Machine-learning estimates, not calculations

With surrogate r²SCAN+rVV10, we obtain for Zr(0001) on TaN(001) (rock salt structure) (remark: this method has passed no lab check, and failed one on pairs that react) an ideal work of separation (W_sep) of 3.3 J m-2.
Calculations on tetragonal Hf2Si (211)/cubic HfRu (110) with surrogate r²SCAN+rVV10 yield a separation work of 4.2 J m-2.
With surrogate r²SCAN+rVV10, we obtain for cubic MgAg (110)/cubic TiNiSn (110) (remark: this method failed a lab check: work of separation) a separation work of 2.4 J m-2.
With surrogate r²SCAN+rVV10, we obtain for Fm-3m Co2FeAl(100) on Fm-3m KCl(100) (remark: this method failed a lab check: work of separation) a separation work of 0.4 J m-2.
Calculations on tetragonal Pt3Ge (101)/rhombohedral KLaTe2 (0001) with surrogate r²SCAN+rVV10 (remark: this method failed a lab check: work of separation) yield a separation work of 0.4 J m-2.
With surrogate r²SCAN+rVV10, we obtain for tetragonal FePd (001)/trigonal BaZnO2 (10-12) (remark: this method failed a lab check: work of separation) a separation work of 2 J m-2.
With surrogate r²SCAN+rVV10, we obtain for cubic AlAs (110)/rhombohedral NaLuS2 (0001) a separation work of 0.3 J m-2.
Calculations on I4/mcm CuAl2(110) on Fm-3m NbC(100) with surrogate r²SCAN+rVV10 yield a separation work of 1.7 J m-2.
With surrogate r²SCAN+rVV10, we obtain for P-6m2 WC(10-10) on R-3 CaSnF6(11-20) (remark: this method failed a lab check: work of separation) a separation work of 0.6 J m-2.
With surrogate r²SCAN+rVV10, we obtain for Pm-3n V3Si(111) on Im-3m W(110) a separation work of 5 J m-2.
Calculations on the interface between Ce (001) and V-terminated V3Si (001) with surrogate r²SCAN+rVV10 (remark: this method has passed no lab check, and failed one on pairs that react) yield an ideal work of separation (W_sep) of 3.1 J m-2.
Calculations on rhombohedral PdCoO2 (0001)/hexagonal K3P (10-10) with surrogate r²SCAN+rVV10 (remark: this method failed a lab check: work of separation) yield a separation work of 2 J m-2.
With surrogate r²SCAN+rVV10, we obtain for W (110) (Im-3m)/tetragonal Dy2O2Te (103) (remark: this method failed a lab check: work of separation) a separation work of 1.9 J m-2.
With surrogate r²SCAN+rVV10, we obtain for cubic ThRh3 (110)/orthorhombic PrScO3 (100) (remark: this method failed a lab check: work of separation) a separation work of 2.3 J m-2.
With surrogate r²SCAN+rVV10, we obtain for cubic PrB6 (111)/cubic BaZrO3 (100) (remark: this method failed a lab check: work of separation) a separation work of 1.1 J m-2.
Calculations on tetragonal VNi3 (112)/rhombohedral Sb2Te3 (0001) with surrogate r²SCAN+rVV10 (remark: this method failed a lab check: work of separation) yield a separation work of 1.8 J m-2.
Calculations on cubic FeCo (110)/cubic SrPd2 (100) with surrogate r²SCAN+rVV10 yield a separation work of 2.6 J m-2.
Calculations on cubic Fe (110)/hexagonal KSnAs (10-10) with surrogate r²SCAN+rVV10 (remark: this method failed a lab check: work of separation) yield a separation work of 1.5 J m-2.
Calculations on orthorhombic ZrPtGe (001)/hexagonal Nb3Se4 (10-10) with surrogate r²SCAN+rVV10 yield a separation work of 1.6 J m-2.
Calculations on cubic YbIn (111)/cubic TmTl (110) with surrogate r²SCAN+rVV10 yield a separation work of 1.8 J m-2.
Calculations on orthorhombic Cu3Al (001)/cubic ScAl3 (111) with surrogate r²SCAN+rVV10 yield a separation work of 2.8 J m-2.
With surrogate r²SCAN+rVV10, we obtain for P63/mmc Lu(10-10) on I-42m Cu2HgGeS4(001) (remark: this method failed a lab check: work of separation) a separation work of 3.6 J m-2.
With surrogate r²SCAN+rVV10, we obtain for cubic Al (110)/rhombohedral RbHoO2 (10-14) (remark: this method failed a lab check: work of separation) a separation work of 0.8 J m-2.
Calculations on P213 PtAl(110) on R3m GeTe(11-20) with surrogate r²SCAN+rVV10 (remark: this method failed a lab check: work of separation) yield a separation work of 1.7 J m-2.